A fitted model's guesses

We ran ML-r2SCAN+rVV10 on the TaC(100)/1L-BiOCl junction and found that its ideal work of separation (unrelaxed) is 0.48 J m⁻².